Surrogate-model predictions

rock-salt MgO, S_O-Zr_Mg complex; ML-predicted HSE06 (remark: shallow levels aren't counted); energy of the +1/0 transition below the conduction band bottom 1.15 eV
HfZrO4 in Pc, In_Hf-La_Hf complex, an ordered alloy; ML-HSE06; binding energy of the neutral pair 0.93 eV
monoclinic HfO2, vacancy of Hf next to interstitial Cr; ML-estimated HSE06; fixed-charge binding energy (q = -1) 5.46 eV
theta-Al2O3, As on Al's site next to interstitial Ni; estimated HSE06; Fermi-level-dependent binding energy at the conduction band's bottom 1.3 eV
BN in F-43m, nearest-neighbour configuration of the S_N substitutional defect and Nb at a site normally held by B; estimated HSE06 (remark: shallow levels aren't counted); (0/-1) level measured from the valence band maximum 4.76 eV
alpha-quartz SiO2, first-neighbour pair formed by Ga on the O sublattice and an extra K atom between lattice sites; ML-estimated HSE06; stabilization energy of the pair in Ga_O(+1) + K_i(+1) → Ga_O–K_i(+2) -0.26 eV
hafnon, HfSiO4, nearest-neighbour configuration of substitutional Sb on the Hf site and one Ti atom in place of a host Si atom; estimated HSE06; binding energy (positive if they attract) (between neutral defects) 0.61 eV
tetragonal SrTiO3, iron in place of one strontium atom paired with a vacancy on the strontium site; ML-HSE06 (remark: shallow levels aren't counted); location of ε(+1/-1) above the valence band edge 0.63 eV
LiTaO3 in R3c, interstitial Na diffusion, rhombohedral, charge +1; estimated r2SCAN; migration barrier 1.75 eV
zinc-blende GaAs in F-43m, nearest-neighbour pair of O at a site normally held by As and one Mn atom in place of a host Ga atom; ML-predicted HSE06 (remark: shallow levels aren't counted); +1/0 charge-state transition energy above the VBM 0.06 eV
bixbyite In2O3, Al at a site normally held by In next to Cd substituting for In; ML-predicted HSE06 (remark: shallow levels aren't counted); +1/0 level below the conduction band minimum 2.09 eV
bulk 2H-WS2, vacancy of W next to interstitial Be; ML-estimated HSE06 (remark: shallow levels aren't counted); transition level above valence band (0/-1) 0.52 eV
zinc-blende GaP, nitrogen on the phosphorus site next to a carbon atom at an interstitial site; ML-predicted HSE06 (remark: shallow levels aren't counted); thermodynamic -1/-2 level above the valence band 1.77 eV
hexagonal La2O3 in P-3m1, first-neighbour pair formed by C at a site normally held by La and one Al atom in place of a host La atom; surrogate HSE06; energy gain upon Al_La(-1) + C_La(-5) → Al_La–C_La(-6) 0.16 eV
wurtzite GaN, interstitial Mn atom with Al on the Ga sublattice as its nearest neighbour; ML-HSE06; complex binding energy, Al_Ga(0) + Mn_i(+3) → Al_Ga–Mn_i(+3) 0.03 eV
3C-SiC, nearest-neighbor pair of a hydrogen interstitial and molybdenum on the carbon site; surrogate HSE06; binding energy with the Fermi level at mid-gap 0.66 eV